Properties predicted by machine learning for known or invented materials

compound; space group; theory; hydrostatic bulk modulus [GPa]
YPdZnGe2; I-43m; ML-r²SCAN; 106
La2Ge2Se; R-3m, No. 166; ML-r2SCAN+rVV10; 71
SrZnGe; P4/nmm, No. 129; ML-r²SCAN; 48
BaNd2S4; Pnma; ML-r2SCAN+rVV10; 60
YbGe4Mo6Se9; C2/m, No. 12; ML-r²SCAN; 65
Pb7Ti16SnO48; C2/m; ML-r²SCAN; 180
Al2SbSe4; P4/nnc, No. 126; ML-r2SCAN+rVV10; 27
Ce5TaTi5Ru8W; P4/mmm, No. 123; ML-r²SCAN; 138